# Learned estimates of DFT results for materials that may not exist

ML-r2SCAN with HSE06 band edges gives Dy incorporated on the Ru sublattice in RuGe2O6 (C2/c) (remark: further charges may be stable; 4f levels left out) a transition level ε(0/+) measured down from the CBM of 1.89 eV. ML-r2SCAN+rVV10 gives BaSi2GeAs (P21/m) a g(EF) of 0.233 per eV per atom. ML-r2SCAN shifted to the HSE06 gap predicts that LiScSn2O6 (P21/c) has a η_max of an ideal 0.5 μm thick solar cell (direct transitions only) of 0.0 %. ML-r2SCAN meta-GGA predicts that Y30Mg5Co6Mo4 (Cmme) has an ε1 at 633 nm of -2.4. ML-r2SCAN meta-GGA gives HfTaCo4 (F-43m) a reflectivity at 550 nm of 59.0 %. ML-r2SCAN+U predicts that BaNiH3BP2O10 (C2/c) has a normalized volume derivative of the magnetic moment, (V/M)(dM/dV) of -0.02. ML-GW (G0W0 from r2SCAN) predicts that Ba3B2P4 (P-1) has a predicted band-gap energy (incl. SOC) of 2.13 eV. ML-r2SCAN with spin–orbit coupling gives CsCaTaS4 (P21/m) a spin-splitting parameter α of the valence band of 0.0000 eV Å. ML-r2SCAN meta-GGA predicts that YZn3 (P63/mmc) has a product of electrical resistivity ρ and carrier mean free path λ of 15.0 ×10⁻¹⁶ Ω m². ML-r2SCAN meta-GGA predicts that SrSiB12 (Fm-3m) has an energy offset between the first and second valence bands of 0.523 eV. ML-r2SCAN+rVV10 gives Ni2VS6 (P21/m) a cohesive energy Ec including the spin-orbit interaction of 4.24 eV per atom. ML-r2SCAN+U predicts that ZnSrRuO4 (Imma) has a predicted direct gap Eg^dir of 0.64 eV. ML-HSE06 hybrid DFT predicts that Am2TiSb2RuO12 (P1) has an index of refraction (n) of 2.21. ML-r2SCAN+rVV10 with HSE06 band edges gives the Cu vacancy in Cs2Th2CuBiS8 (P-4) (growth conditions giving the lowest defect formation energy) (remark: further charges may be stable) an E_f(q = +1, EF = E_VBM) of 0.55 eV. ML-r2SCAN meta-GGA gives Na3LaTi2Nb2O12 (C2) an electron effective mass including polaronic renormalisation of 1.77 mₑ. ML-r2SCAN+U predicts that BiCa2CrO6 (Cmcm) has an elastic constant C33 of 174 GPa. ML-r2SCAN meta-GGA gives TaGa2FeNiC (Amm2) an imaginary part of the relative permittivity at 633 nm of 21.3. ML-r2SCAN meta-GGA predicts that Zr6RuRh (I4/mmm) has an interband imaginary permittivity ε″ at 2 eV of 24.2. ML-r2SCAN meta-GGA predicts that Ga4GeSb2Se (I-4) has an elastic constant C44 of 42.2 GPa. ML-r2SCAN meta-GGA gives Sc3PaTa2In4Ga2 (P2/m) a r.m.s. Fermi speed of 3.10 ×10⁵ m/s. ML-HSE06 hybrid DFT gives Li2MgAlF7 (Imma) a predicted direct gap Eg^dir of 9.52 eV. ML-r2SCAN meta-GGA predicts that Hf9Mg60Zr6Ag2Pd3 (P4/mmm) has an interband imaginary permittivity ε″ at 1 eV of 47.1. ML-r2SCAN meta-GGA gives NiZn2 (P63/mmc) an absolute DOS spin polarization at EF of 4.0 %. ML-r2SCAN+U gives Ag2(O2)F3 (P-1) a reflectivity at 633 nm of 20.9 %. ML-r2SCAN meta-GGA gives Ra3Ga2Ge4O14 (P321) (300 K) a coherences' conductivity κC as a percentage of total lattice thermal conductivity of 10.9. ML-r2SCAN meta-GGA predicts that Cu6Si5Bi3Pd6Pt3 (P42/nnm) has a volume-normalised absorption cross-section of a small spherical particle in water over 700–1350 nm of 4.54 μm²/μm³. ML-r2SCAN meta-GGA gives Ca2Li2Ga (C2/c) a minimum reflectance of the dip of 53.1 %. ML-r2SCAN shifted to the HSE06 gap gives Ra2InO3F (I4mm) an optical absorption edge at 1 μm⁻¹ (direct transitions only) of 4.06 eV. ML-r2SCAN meta-GGA predicts that Zr4CuSnSbAs7 (R3) has a product of electrical resistivity ρ and carrier mean free path λ of 28.6 ×10⁻¹⁶ Ω m². ML-r2SCAN shifted to the HSE06 gap with spin–orbit coupling gives TlPb2I5 (P21/c) a double refraction for 589 nm light of 0.119. ML-r2SCAN meta-GGA predicts that LuF3 (P63/mmc) has a band gap Eg neglecting spin-orbit coupling (r2SCAN) of 7.79 eV. ML-r2SCAN+rVV10 predicts that Ba4Th2Te3Au5 (P21) has a density of states at the Fermi energy including spin-orbit interaction of 0.433 per eV per atom.